The numbers that follow are not calculations or measurements: all are machine-learned estimates of what the specified method would give. Some random noise has been added.

With ML-predicted hybrid DFT (HSE06), the association energy for neutral pair from neutral constituents (energy cost of separating the pair) for the complex formed by an interstitial Fe atom and an interstitial vanadium atom in diamond-cubic germanium (No. 227) is 1.8 eV.
With exchange and correlation described by ML-predicted DFT (r2SCAN), the interfacial dopant segregation energy for an interstitial lithium atom located at the Si(100)/RhIn boundary (remark: an idealized interface) is about -1.3 eV.
The ML-predicted DFT (r2SCAN) dopant segregation energy (best interface site relative to the semiconductor interior, negative if the interface is preferred) for the VPt/SiGe(110) heterointerface hosting substitutional arsenic (remark: an idealized interface) is -0.8 eV.
The ML-predicted hybrid DFT (HSE06) functional places the Eb (neutral pair from neutral constituents, positive if bound) for Li on Zn's site next to S on O's site in wurtzite ZnO (P63mc) at 0.8 eV.
The relaxed work of separation (impurity left on the energetically preferred surface) obtained with ML-predicted DFT (r2SCAN) for the Sc(0001)/bixbyite-structured In2O3(110) interface with sulfur at 0.40 monolayer coverage (remark: not checked against measurements) is 5.0 J/m^2.
Evaluating the binding energy (positive if they attract) (between neutral defects) for the H–S complex (H(i)–S(i)) in wurtzite beryllium oxide (P6_3mc, hexagonal) with ML-predicted hybrid DFT (HSE06) gives 4.7 eV.
For As on Ge's site next to interstitial Cr in diamond-cubic Ge (Fd-3m), the association energy (positive means attraction) for neutral pair from neutral constituents at the ML-predicted hybrid DFT (HSE06) level of theory is about 0.28 eV.
ML-predicted hybrid DFT (HSE06) puts the binding energy (positive if bound) for neutral defects for Bi on O's site next to interstitial F in rutile SnO2 (P42/mnm) at 3.4 eV.
The interface segregation energy (lowest-energy interface site minus semiconductor bulk site) obtained with ML-predicted DFT (r2SCAN) for the ScCu2Ga/Ge(100) interface with substitutional selenium on the Ge site (remark: an idealized interface) is -2.88 eV.
Turning to magnesium occupying one Si site at the Er (hcp)/SiGe(100) interface (remark: an idealized interface), the ML-predicted DFT (r2SCAN) segregation energy (minimum dopant energy over interface sites minus its energy within the semiconductor) amounts to about -2.09 eV.
Next is a layer of Ni(001) on a substrate of zinc blende-structured SiC(110) with fluorine at a dose of 1.2e15 cm^-2 sandwiched between them (remark: not checked against measurements), where ML-predicted DFT (r2SCAN) puts the work of separation after relaxation at 0.15 J/m^2.
Within ML-predicted DFT (r2SCAN), the dopant segregation energy for an interstitial vanadium atom at the interface that Si(110) forms with CaGe (remark: an idealized interface) comes to -1.10 eV.
For one yttrium atom in place of a host W atom directly beside the bromine-on-S substitution in single-layer WS2, the binding energy (neutral pair relative to its separate neutral parts, positive if bound) at the ML-predicted hybrid DFT (HSE06) level of theory is about 2.3 eV.
ML-predicted hybrid DFT (HSE06) puts the sequential binding energy (energy with which the preformed neutral cluster holds one further neutral interstitial) for the Sn4V cluster in silicon-I after capturing a single hydrogen interstitial at about 1.4 eV.
What does ML-predicted hybrid DFT (HSE06) give for the binding energy (positive if they attract) (between neutral defects) of Pd on Ce's site next to Y on Ce's site in ceria (CeO2) (Fm-3m)? about 0.01 eV.
As for cobalt occupying one Te site with one fluorine atom in place of a host Mo atom as its nearest neighbour in single-layer MoTe2, the binding energy (drop in energy from two distant neutral defects to one neutral pair) with ML-predicted hybrid DFT (HSE06) comes out at 3.4 eV.
If ML-predicted DFT (r2SCAN) is used for an interface holding nitrogen at a coverage of 1/2 ML between Co(0001) and rutile-structured TiO2(100) (remark: not checked against measurements), the resulting relaxed interfacial work of separation is 0.25 J/m^2.
